Estimates for ideal, clean interfaces

| Crystal | Functional | Remark | Work of separation [J/m^2] |
|---|---|---|---|
| monoclinic Al$_{2}$O$_{3}$(100) covered by cubic CoAl(111) | estimated r2SCAN+rVV10 | this method failed a lab check: work of separation | 0.95 |
| Fm-3m NiSi2(110) on Ia-3 Tm2O3(110) | estimated r2SCAN+rVV10 | this method failed a lab check: work of separation | 1.71 |
| monoclinic Pb$_{2}$O$_{3}$(100) covered by cubic TaC(100) | estimated r2SCAN+rVV10 | this method failed a lab check: work of separation | 1.8 |
| rhombohedral Sr$_{3}$P$_{2}$O$_{8}$(01-12) covered by pyrochlore Bi$_{2}$Ir$_{2}$O$_{7}$(110) | estimated r2SCAN+rVV10 | this method failed a lab check: work of separation | 1.25 |
| rock-salt LiH(100) covered by cubic LaSn$_{3}$(111) | estimated r2SCAN+rVV10 | this method failed a lab check: work of separation | 0.4 |
| tetragonal SrMoO$_{4}$(001) covered by cubic NdSe(100) | estimated r2SCAN+rVV10 | this method failed a lab check: work of separation | 0.9 |
| hexagonal CdSe(10-10) covered by tetragonal V$_{3}$B$_{2}$(110) | estimated r2SCAN+rVV10 | this method failed a lab check: work of separation | 2.45 |
| orthorhombic SiS$_{2}$(010) covered by tetragonal ZrO$_{2}$(001) | estimated r2SCAN+rVV10 | - | 0.22 |
| c-BN(100) covered by cubic ZrOS(100) | estimated r2SCAN+rVV10 | - | 2.17 |
| R3c BiFeO3(11-20) on P63/mmc WS2(0001) | estimated r2SCAN+rVV10 | - | 0.35 |
| I4/mmm La2BiO2(101) on P-3m1 SiTe2(10-10) | estimated r2SCAN+rVV10 | - | 1.48 |
| tetragonal Ba$_{2}$Nb$_{5}$O$_{9}$(001) covered by hexagonal LaZn$_{5}$(10-10) | estimated r2SCAN+rVV10 | - | 1.95 |
| tetragonal Ba$_{2}$HfS$_{4}$(110) covered by FeB-type ZrGe(001) | estimated r2SCAN+rVV10 | this method failed a lab check: work of separation | 0.97 |
| tetragonal ScPO$_{4}$(100) covered by orthorhombic Cr$_{3}$C$_{2}$(101) | estimated r2SCAN+rVV10 | this method failed a lab check: work of separation | 0.96 |
| cubic Dy$_{2}$O$_{3}$(110) covered by cubic HfO$_{2}$(111) | estimated r2SCAN+rVV10 | - | 1.61 |
| tetragonal MoO$_{2}$(101) covered by rhombohedral Ni$_{3}$C(01-12) | estimated r2SCAN+rVV10 | - | 2.43 |
| P63/mmc AlTi4N3(0001) on Pm-3m TaIr3(111) | estimated r2SCAN+rVV10 | - | 5.73 |
| L12 ThRh$_{3}$(100) covered by cubic V$_{3}$Sb(110) | estimated r2SCAN+rVV10 | - | 6.13 |
| chalcopyrite AgGaTe$_{2}$(101) covered by orthorhombic Nb$_{2}$B$_{3}$(010) | estimated r2SCAN+rVV10 | this method failed a lab check: work of separation | 2.4 |
| rhombohedral Sb(0001) covered by cubic ThN(111) | estimated r2SCAN+rVV10 | - | 1.59 |
| tetragonal GeO$_{2}$(100) covered by rock-salt KH(100) | estimated r2SCAN+rVV10 | - | 0.47 |
| tetragonal Zr$_{3}$GeO$_{8}$(001) covered by fcc Cu(100) | estimated r2SCAN+rVV10 | this method failed a lab check: work of separation | 1.25 |
| perovskite NdRhO$_{3}$(100) covered by hexagonal Tc(10-11) | estimated r2SCAN+rVV10 | this method failed a lab check: work of separation | 3.72 |
| sulvanite-type Cu$_{3}$VSe$_{4}$(100) covered by cubic Cu$_{3}$TaS$_{4}$(100) | estimated r2SCAN+rVV10 | - | 1.25 |